Neural-network predictions:

ML-r²SCAN run on orthorhombic Ti6ZnTa [Cmmm] finished: imaginary part of the interband dielectric function at 1 eV = 44